Machine-learning estimates, not calculations

- I41/a SrMoO4(101) on P3221 SiO2(01-11): surrogate r²SCAN+rVV10 interface separation energy 0.7 J m⁻²
- Pd₂B(010) deposited on GaAs(110): surrogate r²SCAN+rVV10 (remark: this method failed a lab check: work of separation) interface separation energy 1.5 J m⁻²
- InN(11-20) deposited on ZnAl₂Te₄(100): surrogate r²SCAN+rVV10 interface separation energy 0.5 J m⁻²
- Fm-3m SrS(100) on P213 RuSi(100): surrogate r²SCAN+rVV10 interface separation energy 1 J m⁻²
- hexagonal NbN(10-11) deposited on Mo₃Te₄(11-20): surrogate r²SCAN+rVV10 interface separation energy 1.7 J m⁻²
- Fd-3m ZrMo2(100) on I4/mcm Zr2Si(101): surrogate r²SCAN+rVV10 interface separation energy 4.3 J m⁻²
- InGaN₂(010) [wurtzite (10-10)] deposited on LiBr(100): surrogate r²SCAN+rVV10 interface separation energy 0.7 J m⁻²
- TiIr₃(111) deposited on BeO(0001)A: surrogate r²SCAN+rVV10 (remark: this method failed a lab check: work of separation) interface separation energy 1.7 J m⁻²
- Cu₂HgSiTe₄(103) deposited on Cu₂ZnSiS₄(010): surrogate r²SCAN+rVV10 interface separation energy 0.3 J m⁻²
- Pmn21 Cu2MgSiS4(010) on P212121 BaSiO3(001): surrogate r²SCAN+rVV10 interface separation energy 0.4 J m⁻²
- TiSi₂(010) (Cmcm) deposited on GaF₃(01-12): surrogate r²SCAN+rVV10 (remark: this method failed a lab check: work of separation) interface separation energy 1.5 J m⁻²
- V(110) on B-ended MgB2(0001) (aluminium diboride structure): surrogate r²SCAN+rVV10 (remark: this method has passed no lab check, and failed one on pairs that react) work of interfacial separation per unit area 7 J m⁻²
- MoP(0001) deposited on BaCO₃(001): surrogate r²SCAN+rVV10 (remark: this method failed a lab check: work of separation) interface separation energy 0.4 J m⁻²
- Ru(10-10) deposited on ZrB₂(0001): surrogate r²SCAN+rVV10 interface separation energy 5.8 J m⁻²
- TiSi₂(111) (Fddd) deposited on PdHg(101): surrogate r²SCAN+rVV10 interface separation energy 2.1 J m⁻²
- Pm-3m FeCo(110) on Pnma SrNbO3(100): surrogate r²SCAN+rVV10 interface separation energy 2.9 J m⁻²
- Ti₃Al(0001) deposited on Si₂N₂O(100): surrogate r²SCAN+rVV10 (remark: this method failed a lab check: work of separation) interface separation energy 3.8 J m⁻²
- FePt(100) deposited on Ru(10-11): surrogate r²SCAN+rVV10 interface separation energy 5 J m⁻²
- P-3m1 Ni2In3(01-11) on F-43m InSb(100): surrogate r²SCAN+rVV10 (remark: this method failed a lab check: work of separation) interface separation energy 1.5 J m⁻²
- Fm-3m Co2FeAl(110) on I4/mmm Y2BiO2(103): surrogate r²SCAN+rVV10 interface separation energy 1.8 J m⁻²
- GaSb(111)A deposited on PbS(111): surrogate r²SCAN+rVV10 interface separation energy 0.5 J m⁻²
- Pm-3m BaNbO3(110) on P21/c Ca3WO6(10-1): surrogate r²SCAN+rVV10 (remark: this method failed a lab check: work of separation) interface separation energy 2.6 J m⁻²
- Ti₃Al(10-10) deposited on ScB₂(11-20): surrogate r²SCAN+rVV10 interface separation energy 3.8 J m⁻²
- LaCu₂(10-10) deposited on BiI₃(01-12): surrogate r²SCAN+rVV10 (remark: this method failed a lab check: work of separation) interface separation energy 2 J m⁻²
- P4/nmm BaHI(001) on I-42m Cu2ZnGeS4(001): surrogate r²SCAN+rVV10 interface separation energy 0.2 J m⁻²
- CrB₄(101) deposited on fcc Co(100): surrogate r²SCAN+rVV10 interface separation energy 4.3 J m⁻²
- LaRh₂(110) deposited on ZnSnP₂(100): surrogate r²SCAN+rVV10 (remark: this method failed a lab check: work of separation) interface separation energy 2.5 J m⁻²
- Pt(100) deposited on NiSi(001): surrogate r²SCAN+rVV10 interface separation energy 4.9 J m⁻²
- NbAs₂(001) deposited on TaAs₂(20-1): surrogate r²SCAN+rVV10 interface separation energy 2.4 J m⁻²
- I41/amd MoB(001) on Fd-3m Ti2C(100): surrogate r²SCAN+rVV10 interface separation energy 4.8 J m⁻²
- Ni₂B(110) deposited on TmAu(110): surrogate r²SCAN+rVV10 interface separation energy 3.6 J m⁻²
- V₆C₅(0001) deposited on PrB₆(111): surrogate r²SCAN+rVV10 interface separation energy 3.3 J m⁻²